Estimated by a model fitted to DFT

formula	symmetry	system	functional	remark	result
InGaZnO4	P2/m	P_int in charge state +1, ordered crystalline	ML-estimated r2SCAN	-	migration barrier 1.24 eV
c-BN	-	complex of substitutional lanthanum on the boron sublattice and sodium at a boron site	surrogate HSE06	-	binding energy (positive if they attract) (La_B(0) + Na_B(-2) → La_B–Na_B(-2)) 0.64 eV
diamond cubic silicon	-	Cu interstitial complexed with the vanadium interstitial	surrogate HSE06	-	binding energy (positive if they attract) (between neutral defects) 0.93 eV
monoclinic Ga2O3	-	I on the O sublattice as a nearest neighbour of the V_Ga defect	ML-estimated HSE06	shallow levels aren't counted	+2/+1 charge-state transition energy above the VBM 1.54 eV
cubic Y2O3	-	Mg on Y's site next to Zn on Y's site	ML-HSE06	shallow levels aren't counted	ε(-1/-2) referenced to the valence band edge 1.51 eV
HfO2	Pca21	one Zr atom in place of a host Hf atom as a nearest neighbour of one S atom in place of a host O atom	ML-estimated HSE06	-	pair binding energy (S_O(0) + Zr_Hf(0) → S_O–Zr_Hf(0)) 0.01 eV
monoclinic ZrO2	P21/c	C on O's site next to interstitial vanadium (V, which isn't a vacancy)	estimated HSE06	shallow levels aren't counted	(-1/-2) CTL above the VBM 4.87 eV
wurtzite GaN	-	interstitial O beside O replacing a N atom	surrogate HSE06	shallow levels aren't counted	(+1/-1) level measured from the valence band maximum 1.71 eV
alpha-quartz SiO2	P3221	F interstitial paired with an extra, interstitial Fe atom	ML-HSE06	-	Fermi-level-dependent binding energy at the conduction band's bottom 0.34 eV
TaN	P-6m2	vacancy-mediated Ag diffusion, WC-type, on N's site, paired with a vacancy of N	ML-predicted r2SCAN	-	hopping barrier for long-range diffusion 4.34 eV
4H-SiC	-	Sb_C substitutional defect and one O atom in place of a host Si atom side by side	ML-HSE06	shallow levels aren't counted	distance of the +2/+1 level below the conduction band 2.76 eV
ZnSe	F-43m	Zr(Zn) diffusing via V(Zn) in charge state -2, zinc-blende	ML-predicted r2SCAN	-	activation energy for migration 1.65 eV
sinoite (Si2N2O)	-	C on N's site next to S on O's site	ML-HSE06	shallow levels aren't counted	position of the +2/+1 level above the VBM 0.32 eV
cubic InP	F-43m	Co_i-H_i pair	estimated HSE06	-	binding energy (positive if they attract) (between neutral defects) 1.03 eV
bixbyite Sc2O3	-	W atom occupying a Sc site paired with a N atom at an interstitial site	ML-HSE06	-	binding energy when E_F lies at the conduction band's bottom 0.34 eV
HfZrO4	Pc	complex of B replacing a Zr atom and a W atom occupying a Zr site, an ordered alloy	ML-predicted HSE06	shallow levels aren't counted	transition level above valence band (-2/-3) 5.07 eV
C	Fd-3m	Pd in interstitial configuration [+2], diamond-cubic	ML-estimated r2SCAN	-	hopping barrier for long-range diffusion 3.44 eV
β-Si3N4	P63/m	Ta on Si's site next to a vacancy of N	ML-HSE06	shallow levels aren't counted	+1/0 level, VBM-referenced 1.64 eV
α-Al2O3	-	complex of tellurium substituting for oxygen and an extra, interstitial oxygen atom	estimated HSE06	-	binding energy associated with Te_O(0) + O_i(0) → Te_O–O_i(0) 1.06 eV
SnO2	P42/mnm	Co interstitial with charge +1, rutile	ML-estimated r2SCAN	-	kinetic barrier to long-range diffusion 0.62 eV
2H-MoS2	P63/mmc	single Al atom replacing Mo paired with a vacancy on the S sublattice at nearest-neighbour distance	surrogate HSE06	-	binding energy (positive if they attract) (Al_Mo(-2) + v_S(0) → Al_Mo–v_S(-2)) 0.58 eV
LaAlO3	-	interstitial Se carrying total charge +6, rhombohedral	ML-predicted r2SCAN	-	migration energy 3.3 eV
Cu2O	Pn-3m	Sc on Cu's site next to Sn on Cu's site	ML-estimated HSE06	shallow levels aren't counted	energy of the +2/+1 transition above the valence band top 0.72 eV
zinc-blende GaAs	-	Ge occupying one Ga site and a single Ti atom replacing Ga on neighbouring sites	surrogate HSE06	-	binding energy (positive if they attract) (Fermi level at mid-gap) -0.01 eV